At the ML-r²SCAN+rVV10 with HSE06 band edges level, Hf-site Al in trigonal Mo2HfO8 (P-31c, #163) (remark: further charges may be stable) shows an acceptor ionization energy (-/0) of 1.32 eV.

According to ML-r²SCAN with HSE06 band edges, a missing Na atom in SnCdNa2Se3Te (P-1, #2) (remark: further charges may be stable) has an acceptor ionization energy (-/0) of 0.41 eV.

According to ML-r²SCAN with HSE06 band edges, Mg-site Na in Mg3P2O8 (R-3m, #166) (remark: further charges may be stable) has an acceptor ionization energy (-/0) of 1.61 eV.

At the ML-hybrid DFT (HSE06) level, La on Sr's site in Sr4Nb2O9 (P63/m) (remark: further charges may be stable) shows an acceptor ionization energy (-/0) of 4.71 eV.